ML-r2SCAN predicts that tetragonal RhFe$_2$Hf$_3$ in P4/mmm, #123 has a maximum plasma frequency of 4.5 eV.
ML-r2SCAN predicts that NaCe4S5 in C2/m has a maximum plasma frequency of 2.6 eV.
ML-r2SCAN predicts that tetragonal Ga$_3$Rh$_4$YBa$_2$ in P$\bar{4}$m2, #115 has a maximum plasma frequency of 3.1 eV.
ML-r2SCAN gives Y3Pd2PtS3 in P-62m a maximum plasma frequency of 3.8 eV.
ML-r2SCAN gives tetragonal AuPd$_2$Cu$_{36}$Sr$_5$ in I4/mmm, #139 a maximum plasma frequency of 5.0 eV.
ML-r2SCAN predicts that orthorhombic Ga$_3$PtBa in Cmcm, #63 has a maximum plasma frequency of 4.1 eV.
ML-r2SCAN gives orthorhombic Pd$_4$Ag$_3$Cu$_8$Ga$_2$AlSc$_6$ in Pmm2, #25 a maximum plasma frequency of 4.8 eV.
ML-r2SCAN gives tetragonal Mg$_6$Nd in P4/nbm, #125 a maximum plasma frequency of 3.8 eV.
ML-r2SCAN predicts that tetragonal Ga$_2$Ru$_2$Ba in I4/mmm, #139 has a maximum plasma frequency of 2.9 eV.
ML-r2SCAN predicts that hexagonal Ni$_{36}$ScZr$_6$Sb$_5$ in P$\bar{6}$m2, #187 has a maximum plasma frequency of 2.4 eV.
ML-r2SCAN gives monoclinic Al$_5$Cu$_2$Mg$_5$ in C2/m, #12 a maximum plasma frequency of 6.7 eV.
ML-r2SCAN gives Ca4Sb in Imma a maximum plasma frequency of 2.1 eV.